These notes report only estimates from a machine-learned model of what the named methods would give, not calculations or measurements. Some random noise has been added.

The predicted segregation energy for a single B atom replacing Si at the boundary between Si(110) and a film of BaGe6 (remark: an idealized interface), using ML-r2SCAN, is -0.3 eV.
Density functional theory with ML-HSE06 puts the association energy (energy released on pairing, with all species neutral) for the nearest-neighbour configuration of W occupying one Ge site and the Fe_i defect in SiGe (F-43m) at 2.0 eV.
Turning to a pair of adjacent defects in β-Si3N4 comprising a single Se atom replacing N and a single N interstitial, the ML-HSE06 pair binding energy (energy of the isolated neutral defects minus that of the neutral pair) amounts to about 3.4 eV.
Result for Sb occupying one Sn site adjacent to a single Pt interstitial in rutile SnO2, ML-HSE06 level, pair binding energy (neutral charge states, negative if unbound): 0.0 eV.
Here the relaxed separation energy per unit area for Sb(0001)/MnP-type NiSi(011) with 5.0 F atoms per square nanometre between film and substrate (remark: this method has passed no lab check, and failed one on pairs that react) is given by ML-r2SCAN+rVV10 as 0.59 J/m².
For the association energy (energy released on pairing, with all species neutral) for the first-neighbour pair formed by the Ag interstitial and the Al-on-Si substitution in silicon, the ML-HSE06 value is 1.6 eV.
For Si2N2O (Cmc21) containing the Be-on-N substitution and the O vacancy as nearest neighbours, we find the ML-HSE06 pair stabilization energy (energy saved by combining two neutral defects into a neutral complex) to be 2.3 eV.
We report the ML-r2SCAN interface segregation energy (lowest-energy interface site minus semiconductor bulk site) for the Bi-on-Si substitution at the buried interface of PdCu3-covered Si(111) (remark: an idealized interface) as -1.3 eV.
For the defect-pair binding energy (all species neutral, positive for attraction) for a complex of the vanadium interstitial and the Sb_Ce substitutional defect at nearest-neighbour separation in fluorite CeO2, the ML-HSE06 value is 2.5 eV.
Next is a layer of Ir(111) on a substrate of RuO2(110) (rutile structure) with an amount of S equivalent to 3/4 ML sandwiched between them (remark: this method has passed no lab check, and failed one on pairs that react), where ML-r2SCAN+rVV10 puts the relaxed work of adhesion at 0.7 J/m².
